1. Sr₄Rh (011̄2) (P3̄m1, #164): ML-r2SCAN γ_surf 0.38 J/m2
2. YGePO6 (P-31c), (10-12) surface: ML-r2SCAN γ_surf 1.10 J/m2
3. Ba2Mg(OH)6 (R-3c), (01-12) surface: ML-r2SCAN+U γ_surf 0.44 J/m2
4. ScRh (100) (Pm3̄m, #221): ML-r2SCAN γ_surf 2.14 J/m2
5. V₉Co₆PtRh₆ (110) (I4mm, #107): ML-r2SCAN γ_surf 2.55 J/m2
6. Ti₃Pt₂CuInSn₂ (110) (Imm2, #44): ML-r2SCAN γ_surf 1.76 J/m2
7. Y₂SiSe (100) (I4₁/amd, #141): ML-r2SCAN+rVV10 γ_surf 0.89 J/m2
8. Fe₃Co₄Pt (103) (I4/mmm, #139): ML-r2SCAN γ_surf 2.51 J/m2